Estimates for ideal, clean interfaces

At the ML-r²SCAN+rVV10 level, P63/mmc Ti(10-10) on I4/mmm TiH2(101) shows a work of separation per unit area of 3.15 J m⁻².

At the ML-r²SCAN+rVV10 level, I4/mcm CuAl2(211) on P-3m1 ZrSe2(0001) (remark: this method failed a lab check: work of separation) shows a work of separation per unit area of 0.73 J m⁻².

According to ML-r²SCAN+rVV10, tugarinovite-type MoO2(010) covered by Ta(110) (remark: this method has passed no lab check, and failed one on pairs that react) has an interface separation energy of 3.86 J m⁻².

At the ML-r²SCAN+rVV10 level, ScAlN2(100) [Pmc21] [wurtzite (11-20)]/Se(10-10) [P3121] shows a work of separation per unit area of 0.83 J m⁻².

According to ML-r²SCAN+rVV10, In(001) [I4/mmm]/TiGe2(111) [Fddd] has a work of separation per unit area of 1.19 J m⁻².

At the ML-r²SCAN+rVV10 level, Ta3Al2C(100) [P4132]/Al2O3(01-12) [R-3c] (remark: this method failed a lab check: work of separation) shows a work of separation per unit area of 1.93 J m⁻².

At the ML-r²SCAN+rVV10 level, P63/mmc Ti2AlN(0001) on P42/n Nb3Si(100) shows a work of separation per unit area of 4.2 J m⁻².

At the ML-r²SCAN+rVV10 level, Pm-3m ScF3(110) on Pa-3 MgTe2(110) shows a work of separation per unit area of 0.92 J m⁻².

According to ML-r²SCAN+rVV10, Ti2N(110) [P42/mnm]/ZrO2(101) [P42/nmc] (remark: this method failed a lab check: work of separation) has a work of separation per unit area of 2.41 J m⁻².

According to ML-r²SCAN+rVV10, NbPd3(001) [I4/mmm]/YZn(100) [Pm-3m] has a work of separation per unit area of 3.49 J m⁻².

According to ML-r²SCAN+rVV10, Co2Si-type Ni2Si(100) covered by La(111) (remark: this method has passed no lab check, and failed one on pairs that react) has an interface separation energy of 3.19 J m⁻².

According to ML-r²SCAN+rVV10, Ta2Ni(110) [I4/mcm]/Ag(111) [Fm-3m] has a work of separation per unit area of 3.38 J m⁻².

According to ML-r²SCAN+rVV10, Ba2Nb5O9(001) [P4/mmm]/BaO(100) [Fm-3m] (remark: this method failed a lab check: work of separation) has a work of separation per unit area of 1.58 J m⁻².

According to ML-r²SCAN+rVV10, Pm-3m LuMg(111) on I4/mmm Pa(101) has a work of separation per unit area of 3.17 J m⁻².

At the ML-r²SCAN+rVV10 level, LaPb3(100) [Pm-3m]/NdSb(100) [Fm-3m] shows a work of separation per unit area of 0.97 J m⁻².

According to ML-r²SCAN+rVV10, TbMg(110) [Pm-3m]/Si3N4(10-10) [P31c] (remark: this method failed a lab check: work of separation) has a work of separation per unit area of 3.17 J m⁻².